The numbers that follow are not calculations or measurements: all are machine-learned estimates of what the specified method would give. Some random noise has been added.

At the ML-estimated HSE06 level, the binding energy (energy released when two neutral defects form a neutral pair) for the nearest-neighbour configuration of one W atom in place of a host Ge atom and substitutional Sb on the Si site in SiGe (F-43m) is 1.4 eV.
As for the YGa6/Si(111) heterointerface hosting interstitial Ti (remark: an idealized interface), the segregation energy (negative when the best interface site is more stable than a site inside the semiconductor) with ML-estimated r2SCAN comes out at about -1.3 eV.
With ML-estimated HSE06, the neutral-pair binding energy (positive when the pair is more stable than its separate neutral parts) for Cu occupying one Mo site and a vacancy on the Mo sublattice on neighbouring sites in monolayer MoSe2 is 1.37 eV.
ML-estimated r2SCAN puts the segregation energy per atom (most stable interface position minus a position inside the semiconductor) for a single N atom replacing Si at the boundary between Si(111) and a film of Hf3Si2 (remark: an idealized interface) at -2.9 eV.
The ML-estimated r2SCAN impurity-modified work of separation for Pd2Si(10-11) (Fe2P structure) covered first with O at an areal density of 3.5 nm^-2 and then with Ag(111) (remark: not checked against measurements) is 1.2 J/m2.
For B-ended VB2(0001) (aluminium diboride structure) coated with Pb(111), with an amount of O equivalent to 1.14 ML at the boundary (remark: not checked against measurements), the interfacial work of separation expected from ML-estimated r2SCAN is about 0.9 J/m².
Applied to interstitial Ru in the interfacial region of NiAs2/Ge(001) (remark: an idealized interface), ML-estimated r2SCAN gives the interfacial segregation energy (energy at the preferred interface site, taking the semiconductor interior as zero) as -2.34 eV.
This section concerns polar orthorhombic hafnia-type ZrO2(100) coated with Ni(111), with 1/2 ML of S at the boundary (remark: not checked against measurements), whose interfacial work of separation in ML-estimated r2SCAN is 0.1 J/m2.
The interfacial work of separation (both surfaces relaxed, impurity retained by the one that binds it more strongly) for cubic perovskite-type KTaO3(110) coated with Pd(111), with 5.9 atoms of H per square nanometre at the boundary (remark: not checked against measurements), according to ML-estimated r2SCAN, is 0.39 J/m2.
The ML-estimated HSE06 value of the neutral complex binding energy for the W_i defect adjacent to the W_Si substitutional defect in SiGe is 2.40 eV.
Density functional theory with ML-estimated HSE06 puts the defect-defect binding energy for substitutional Br on the As site next to Cl at an interstitial site in zinc-blende BAs (remark: all defects neutral) at 2.3 eV.
The table lists the ML-estimated r2SCAN segregation energy per atom (most stable interface position minus a position inside the semiconductor) for an interstitial Pt atom at the interface of Si(110) with an overlayer of TiB (remark: an idealized interface) as about -1.8 eV.
ML-estimated HSE06 | an interstitial Cr atom and a single Sc interstitial in adjacent positions in the SiGe (F-43m) lattice (remark: all defects neutral) | pair binding energy | about 0.65 eV
The table lists the ML-estimated r2SCAN+rVV10 work of separation (relaxed, with the impurity staying on whichever surface gives the lower energy) for VB(111) (CrB structure) covered first with 1.4e15 H atoms per square centimetre and then with Co(0001) (remark: this method has passed no lab check, and failed one on pairs that react) as 2.7 J/m2.
Next is Cu(111) on Ga2O3(010) (β-gallia structure) with 6.5e14 Ti atoms per square centimetre where the two meet (remark: this method failed a lab check: a work of adhesion's change between two substrates), where ML-estimated r2SCAN+rVV10 puts the work of separation (relaxed separated slabs minus the joined interface, per unit area, with the impurity on its preferred side) at about 2.8 J/m².
The interfacial segregation energy obtained with ML-estimated r2SCAN for Ga on the Si sublattice at the interface that Si(110) forms with Nb3Ga2 (relaxed from COD 1523839) (remark: an idealized interface) is -1.0 eV.
Within the ML-estimated r2SCAN approximation, the energy of segregation (dopant at the optimal interface site minus dopant in the semiconductor) for the YCu2 (relaxed from COD 2310298)/Si(111) heterointerface hosting one Sb atom in place of a host Si atom (remark: an idealized interface) takes the value about -1.2 eV.
System: Sb substituting for Si at the boundary between Si(110) and a film of Mo2C (remark: an idealized interface); functional: ML-estimated r2SCAN; segregation energy (final minus initial energy as the dopant leaves the semiconductor interior for the best interface site): -0.41 eV.
